Every entry in this file is a machine-learned estimate of what the listed functional would return, not a calculated or measured result. Some random noise has been added.

According to ML-predicted HSE06, the binding energy (neutral pair relative to its separate neutral parts, positive if bound) for Pt on the Y sublattice immediately neighbouring a vacancy on the Y sublattice in bixbyite Y2O3 equals 1.27 eV.
According to ML-predicted r2SCAN+rVV10, the relaxed work of separation (impurity left on the energetically preferred surface) for the interface between Pd(001) and SnO2(101) (rutile structure) containing 6.8 B atoms per square nanometre (remark: this method failed a lab check: a work of adhesion's change between two substrates) equals 2.2 J/m2.
The value we adopt for the ML-predicted r2SCAN segregation energy (negative when the best interface site is more stable than a site inside the semiconductor) of Sn at a site normally held by Si at the interface of SiGe(001) with an overlayer of NiSi (remark: an idealized interface) is -0.6 eV.
With exchange and correlation described by ML-predicted r2SCAN, the bulk-to-interface transfer energy (dopant energy at the best interface site minus that in the semiconductor) for one Hf atom in an interstitial position at the interface between ScCu and Ge(110) (remark: an idealized interface) is -3.3 eV.
We report the ML-predicted r2SCAN interfacial segregation energy (energy at the preferred interface site, taking the semiconductor interior as zero) for the Zn_i defect in the interfacial region of amorphous B0.9Hf0.1O1.55/Si(001) (remark: an idealized interface; a learned potential made the glass) as -0.89 eV.
If you need the neutral-state binding energy for the 1NN complex of a single Si atom replacing O with substitutional Y on the La site in LaAlO3, ML-predicted HSE06 gives 0.7 eV.
Turning to the Os(0001)/HfO2(101) (tetragonal zirconia structure) boundary decorated with 6.7 B atoms per square nanometre (remark: this method failed a lab check: a work of adhesion's change between two substrates), the ML-predicted r2SCAN+rVV10 impurity-modified work of separation amounts to 2.6 J/m².
Result for TiN(001) bonded to ζ-Fe2N-type V2C(110) with 5.5e14 atoms/cm² of H in between (remark: not checked against measurements), ML-predicted r2SCAN level, work of separation (relaxed separated slabs minus the joined interface, per unit area, with the impurity on its preferred side): 1.67 J/m2.
As for interstitial vanadium held at a complex of one vacancy and two Sb on adjoining lattice sites in germanium, the trapping energy (energy released when the neutral cluster binds one more neutral interstitial) with ML-predicted HSE06 comes out at 2.80 eV.
Density functional theory with ML-predicted HSE06 puts the binding energy for Pt at an interstitial site with one Au atom in an interstitial position as its nearest neighbour in silicon (remark: all defects neutral) at 0.86 eV.
The binding energy (energy released when two neutral defects form a neutral pair) for a complex of an interstitial Ru atom and Pt on the Ge sublattice at nearest-neighbour separation in SiGe (F-43m), according to ML-predicted HSE06, is 1.54 eV.
[ML-predicted r2SCAN] The impurity-modified work of separation for the Pb(001)/TiO2-ended cubic perovskite-type SrTiO3(001) interface with Zr at 14.0 atoms per nm² (remark: not checked against measurements) is 2.4 J/m².
The ML-predicted HSE06 binding energy (drop in energy from two distant neutral defects to one neutral pair) for the V_N defect and the Cr_i defect on neighbouring sites in Si3N4 is about 3.6 eV.
For O on the S sublattice as a nearest neighbour of Si occupying one S site in zinc-blende ZnS, we find the ML-predicted HSE06 pair dissociation energy (energy needed to split the neutral pair into isolated neutral defects) to be 0.3 eV.
With exchange and correlation described by ML-predicted r2SCAN, the segregation energy (final minus initial energy as the dopant leaves the semiconductor interior for the best interface site) for an extra Ta atom between lattice sites at the interface between amorphous Al2O3 and Si3Ge(001) (remark: an idealized interface; a learned potential made the glass) is -1.6 eV.
Checked the ML-predicted HSE06 neutral-state binding energy for a defect pair in SiGe with a single Pt interstitial next to Zn on the Ge sublattice and got 1.7 eV.
